Within ML-r2SCAN+rVV10, Mo-terminated CuAl2-structured Mo2B(001) covered by Sr(111) (remark: this method failed a lab check) is found to have an interfacial work of separation of 2.0 J m-2.
Ti-terminated 211 MAX-structured Ti2SnC(0001) covered by Pd(111) was studied in ML-r2SCAN+rVV10 (remark: this method failed a lab check), where its interfacial work of separation equals 5.6 J m-2.
orthorhombic perovskite-structured LaInO3(100) covered by Fe(110) was studied in ML-r2SCAN+rVV10 (remark: this method failed a lab check), where its interfacial work of separation equals 2.3 J m-2.
Within ML-r2SCAN+rVV10, Al-terminated 211 MAX-structured Ti2AlN(0001) covered by Ir(001) (remark: this method failed a lab check) is found to have an interfacial work of separation of 5.6 J m-2.
Within ML-r2SCAN+rVV10, molybdenum disilicide-structured MoSi2(110) covered by Ce(001) (remark: this method failed a lab check) is found to have an interfacial work of separation of 3.2 J m-2.
Within ML-r2SCAN+rVV10, MnP-structured PdSi(111) covered by Cu(111) (remark: this method failed a lab check) is found to have an interfacial work of separation of 2.9 J m-2.
Within ML-r2SCAN+rVV10, X1 oxyorthosilicate-structured La2SiO5(100) covered by Sn(100) (remark: this method failed a lab check) is found to have an interfacial work of separation of 0.7 J m-2.
Within ML-r2SCAN+rVV10, tungsten carbide-structured MoC(10−10) covered by Pd(111) (remark: this method failed a lab check) is found to have an interfacial work of separation of 4.4 J m-2.
Within ML-r2SCAN+rVV10, rhenium diboride-structured ReB2(11−20) covered by Li(110) (remark: this method failed a lab check) is found to have an interfacial work of separation of 3.0 J m-2.
rhombohedral trifluoride-structured AlF3(01−12) covered by Au(111) was studied in ML-r2SCAN+rVV10 (remark: this method failed a lab check), where its interfacial work of separation equals 0.3 J m-2.
Within ML-r2SCAN+rVV10, orthorhombic perovskite-structured LaScO3(010) covered by Ga(010) (remark: this method failed a lab check) is found to have an interfacial work of separation of 1.3 J m-2.
rock salt-structured NbN(001) covered by TiN(001) was studied in ML-r2SCAN+rVV10 (remark: this method failed a lab check), where its interfacial work of separation equals 1.4 J m-2.